A fitted model's guesses for materials that may not exist (not first-principles results):

* tetragonal Ba2ZrO4(001) on top of tetragonal PbTiO3(100): ML-r2SCAN+rVV10 (remark: this method failed a lab check) work of interfacial separation 2.57 J/m2
* Sr3O2(SO4) [Cmc21], at 300 K: ML-r²SCAN isotopically pure lattice thermal conductivity 1.54 W m⁻¹ K⁻¹
* cubic CdEuCs2I6 [Fm-3m, #225]: ML-r2SCAN+rVV10 valence-band hole effective mass 9.5 m_0
* tetragonal AlBaGeS4 [I-4, #82], point defect Ba_Al, at the allowed chemical potentials that minimize its formation energy: ML-r2SCAN with HSE06 band edges (remark: further charges may be stable) midgap formation energy 2.39 eV
* monoclinic InK2RbBr4 [P2/m, #10]: ML-r2SCAN+rVV10 valence-band hole effective mass 4.3 m_0
* orthorhombic Ga3CoSr4 [Pmm2, #25]: ML-r2SCAN, quasi-harmonic to first order r²SCAN orientation-averaged coefficient of linear thermal expansion at 300 K 17.1 ppm/K
* non-crystalline Al0.38Y0.34Ti0.15Hf0.13O1.64: ML-r2SCAN with HSE06's shift (remark: a learned potential made the glass; this method failed a lab check) estimated band gap energy by the Tauc method 4.52 eV
* tetragonal Mg2KRbAs2 [P4mm, #99]: ML-r2SCAN+rVV10 average electron effective mass 0.186 m_0
* Cr(100)–HfS2 monolayer interface: ML-r2SCAN+rVV10 unrelaxed work of separation W_sep 3.32 J/m2
* non-crystalline Si0.77Sc0.13Mg0.1O1.84: ML-HSE06 (remark: a learned potential made the glass) estimated E_gap (incl. tail states) 5.71 eV
* Bi4Te3S3 [R3m], S vacancy, in the growth that favours it most: ML-r2SCAN+rVV10 with HSE06 band edges (remark: further charges may be stable) midgap formation energy 0.44 eV
* Ho10Mn13C18 [I-43m]: ML-r²SCAN formation energy per atom -0.39 eV per atom
* LiBeAs [F-43m]: ML-HSE06+D3 estimated band gap 1.63 eV
* tetragonal LaSrLiSO6 [I4mm, #107]: ML-r²SCAN formation energy per atom -2.65 eV per atom
* tetragonal In2AgPSe2 [I-4m2, #119], point defect Mg_In: ML-HSE06 (remark: further charges may be stable) acceptor ionization energy (−/0) 0.05 eV
* cubic Y6S2SiN [Fm-3m, #225]: ML-r²SCAN rigidity modulus 52 GPa
* cubic YPt3(111) on top of hexagonal Co(0001): ML-r2SCAN+rVV10 (remark: this method failed a lab check) work of interfacial separation 3.95 J/m2
* triclinic NO4SF [P1, #1], point defect P_S, at the allowed chemical potentials that minimize its formation energy: ML-r2SCAN with HSE06 band edges (remark: further charges may be stable) midgap formation energy 1.87 eV
* orthorhombic NaMgP [Pnma, #62], point defect P_i, at the allowed chemical potentials that minimize its formation energy: ML-r2SCAN with HSE06 band edges (remark: further charges may be stable) midgap formation energy 2.07 eV
* tetragonal TaON [P4/mmm, #123]: ML-r2SCAN+rVV10 estimated band gap 0.97 eV
* NaBeB3O6 [Pna21]: ML-r²SCAN rigidity modulus 26.7 GPa
* triclinic Na5H7S4O18 [P-1, #2]: ML-r²SCAN average electron effective mass 0.55 m_0
* orthorhombic ScInBaTe2Se [Cmcm, #63], In_i migration, ion charge: 1, path: the easiest: ML-HSE06 on a learned potential's paths activation barrier for hopping 0.33 eV
* cubic BP(110)/Al2AsP(112) (P-4m2) [zincblende (110)] interface: ML-r2SCAN+rVV10 with HSE06 band edges valence-band edge of BP above that of Al2AsP 0.59 eV